Values estimated by a neural network for materials that may not exist (not first-principles results):

We ran an ML model of a dielectric-dependent hybrid+SOC on β-Al0.5In0.5GaO3/β-Al0.5In0.25Ga1.25O3 on β-Al0.75In0.5Ga0.75O3(−201) (remark: this method failed a lab check) and found that its valence band discontinuity ΔEv (positive if higher in β-Al0.5In0.5GaO3) is 0.20 eV. We ran ML-r2SCAN+rVV10 on 1L-α-In2Se3 (tetrahedral In down) in contact with Pd(100) and found that its unrelaxed work of separation W_sep is 1.85 J m-2. When a neutral vacancy on the N sublattice (V_{N}) in Ga2N3Y in Cmc21 (nitrogen-rich environment) is calculated with ML-r2SCAN, the E_form is 2.92 eV. When Cr3PW2 in P63/mmc is calculated with ML-r2SCAN, the rigidity modulus is 137 GPa. We ran ML-r2SCAN+rVV10 with HSE06 band edges on a N-for-Te substitution (N_{Te}) in Cu6Mg3Si4Te12 in Pmc21 (growth conditions giving the lowest defect formation energy) (remark: further charges may be stable) and found that its defect formation energy E^f for a mid-gap Fermi level is 2.55 eV. We ran ML-HSE06+SOC on the In0.125Ga0.875As0.8125Sb0.1875/Sn0.0625Ge0.9375 heterojunction, coherently strained to (110)-oriented GaAs (remark: this method failed a lab check) and found that its conduction band discontinuity ΔEc (positive if higher in Ge0.9375Sn0.0625) is -0.04 eV. When P42/mnm CoF2(110) with a P63mc ZnO(10-10) overlayer is calculated with ML-r2SCAN+rVV10 (remark: this method failed a lab check), the work of interfacial separation is 1.21 J m-2. We ran ML-HSE06+SOC on the Ga0.6875Al0.3125Sb/In0.0625Ga0.9375As0.3125Sb0.6875 heterojunction, coherently strained to (001)-oriented InAs (remark: this method failed a lab check) and found that its valence band discontinuity ΔEv (positive if higher in Al0.3125Ga0.6875Sb) is -0.05 eV. When the (10-10) surface plane of CuLi2O4Sc in P63mc (from the bulk band edges) is calculated with ML-HSE06, the ionization potential is 6.17 eV. We ran ML-r2SCAN on the Au–Mn antisite pair in Au4Cu15Mn in P21 (charge: 0) and found that its defect formation energy E_form of a closely spaced antisite pair is -0.22 eV. We ran ML-r2SCAN on Al2Ge2O7 in Fdd2 and found that its hole effective mass mp* is 5.3 m₀. When ScAlN2 in Pna21 (at 300 K) is calculated with ML-r2SCAN, the κL (isotopically pure) is 37 W/(m·K). When the (0001) surface plane of AgO3Sb in R-3 is calculated with ML-r2SCAN, the ionization potential is 5.69 eV. When migration of the Co vacancy in Co5Mg2Y in I4/mmm (path: the easiest) is calculated with ML-r2SCAN on a learned potential's paths, the migration energy is 0.99 eV. When C20H24Cl6Sn2 in P1 is calculated with ML-r2SCAN+rVV10, the hole effective mass mp* is 5.2 m₀. We ran ML-r2SCAN on the (100) surface plane of InMg2 in I4/mmm and found that its surface formation energy is 0.71 J m-2. When an YNi/Ge(111) Schottky contact is calculated with ML-r2SCAN with HSE06 band edges (remark: this method failed a lab check), the n-type Schottky barrier height is 0.43 eV. When Na2Zr9Ni6Ge12Pd10Rh6 in Cm is calculated with ML-r2SCAN, the E_f is -0.73 eV atom⁻¹. We ran ML-r2SCAN+rVV10 on Sr3Zn4SnSe8 in P-3 and found that its E_f is -1.29 eV atom⁻¹. We ran ML-r2SCAN on a dilute Ir solute in Ga in P63/mmc and found that its heat of solution with respect to the pure elemental solute is -0.83 eV. When a-TiO2-PbO-Al2O3 (molar ratio 49.2:46.1:4.7) is calculated with ML-r2SCAN+rVV10 (remark: a learned potential made the glass), the formation energy is -2.60 eV atom⁻¹. When Ac2BaHO in I-4m2 is calculated with ML-r2SCAN, the E_f is -1.28 eV atom⁻¹. We ran ML-r2SCAN on the (112) surface plane of Ag3CuLa3 in Imm2 and found that its surface formation energy is 0.83 J m-2. We ran ML-r2SCAN with HSE06 band edges on an IrSn2/InAlAs2(110) Schottky contact (remark: this method failed a lab check) and found that its n-type Schottky barrier height is 0.64 eV. When H at an interstitial site (H_{i}) in BeO3Sr2 in Cmce (growth conditions giving the lowest defect formation energy) is calculated with ML-r2SCAN with HSE06 band edges (remark: further charges may be stable), the defect formation energy E^f for a mid-gap Fermi level is 1.23 eV. We ran ML-r2SCAN on CGaMnTa in P-3m1 and found that its estimated E_gap is 0.00 eV. When HfZrMn4 in R3m is calculated with ML-r2SCAN, the plasma energy is 2.82 eV. When Mg3Rh4Ge4 in Immm is calculated with ML-r2SCAN, the plasma energy is 3.77 eV. We ran ML-r2SCAN+rVV10 with HSE06 band edges on NaF(001) covered by CuAu(101) and found that its n-type Schottky barrier height is 4.44 eV. When the (001) surface plane of NbO7Y3 in Cmcm (from the bulk band edges) is calculated with ML-HSE06, the ionization potential is 6.11 eV. When Rb3Bi2(NbO4)3 in C2/c is calculated with ML-r2SCAN, the E_f is -2.34 eV atom⁻¹. We ran ML-r2SCAN on crystalline TlZrN2 on an a-HfSiO4 substrate (remark: a learned potential made the glass) and found that its unrelaxed work of separation is 1.18 J m-2.